ML-DFT-r2SCAN predicts that Ba2Ga9Ni5Sn3Y3 (space group #160) has a R(550 nm) of 52.4 %. ML-DFT-r2SCAN gives GeSbY2Zn2 (space group #89) a R(550 nm) of 48.4 %. ML-DFT-r2SCAN predicts that Ag2Fe (space group #191) has a R(550 nm) of 65.0 %. ML-DFT-r2SCAN gives Cr4SiTa5 (space group #123) a R(550 nm) of 54.6 %. ML-DFT-r2SCAN gives AuCa8Zn2 (space group #12) a R(550 nm) of 65.1 %. ML-DFT-r2SCAN predicts that As2HfY (space group #123) has a R(550 nm) of 33.1 %. ML-DFT-r2SCAN predicts that Mg4In5Ir2Au5 (space group Pca21) has a R(550 nm) of 62.5 %. ML-DFT-r2SCAN predicts that Ir2UZr (space group #123) has a R(550 nm) of 54.2 %. ML-DFT-r2SCAN predicts that FeIn2Ni (space group #123) has a R(550 nm) of 48.5 %. ML-DFT-r2SCAN gives As2Co6Cs (space group #123) a R(550 nm) of 50.4 %. ML-DFT-r2SCAN gives C2Ru2Sc (space group #70) a R(550 nm) of 50.5 %. ML-DFT-r2SCAN gives MgPt3Sn4Y2 (space group #115) a R(550 nm) of 48.2 %. ML-DFT-r2SCAN predicts that ZnGa6Al (space group Amm2) has a R(550 nm) of 86.9 %. ML-DFT-r2SCAN predicts that FeRuTi2 (space group #1) has a R(550 nm) of 58.0 %. ML-DFT-r2SCAN predicts that P3Sc2 (space group #166) has a R(550 nm) of 47.9 %. ML-DFT-r2SCAN gives Ca6RhGe5 (space group Immm) a R(550 nm) of 47.1 %. ML-r2SCAN+rVV10 gives MgPtSr2 (space group #160) a R(550 nm) of 59.5 %. ML-DFT-r2SCAN gives Au11In2La2Si2Sr (space group #216) a R(550 nm) of 59.0 %. ML-DFT-r2SCAN gives La2NiSn3 (space group #69) a R(550 nm) of 46.4 %. ML-r2SCAN+rVV10 gives BaCa2LaSr2 (space group #5) a R(550 nm) of 61.1 %. ML-DFT-r2SCAN predicts that Zr4TaVMo10 (space group P2) has a R(550 nm) of 61.1 %. ML-DFT-r2SCAN predicts that Ca12Fe4LaRu2Y3 (space group #71) has a R(550 nm) of 53.0 %. ML-DFT-r2SCAN predicts that Sr4Ba3 (space group Immm) has a R(550 nm) of 61.8 %. ML-DFT-r2SCAN gives Ca7Fe2SSe (space group #44) a R(550 nm) of 38.2 %.